Estimates for ideal, clean interfaces

Ce(001) on C-ended W2C(110) (ζ-Fe2N structure) | ML-estimated r2SCAN+rVV10 (remark: this method has passed no lab check, and failed one on pairs that react) | work of separation: 3.99 J/m2
tetragonal PbClF (001) covered by fcc Cu (100) | ML-estimated r2SCAN+rVV10 (remark: this method failed a lab check: work of separation) | work of separation: 0.57 J/m2
palmierite-type Sr3V2O8 (0001) covered by cubic K2Se (111) | ML-estimated r2SCAN+rVV10 | work of separation: 1.04 J/m2
cubic TiPtGe (100) covered by NaCl-type PaAs (100) | ML-estimated r2SCAN+rVV10 (remark: this method failed a lab check: work of separation) | work of separation: 3.01 J/m2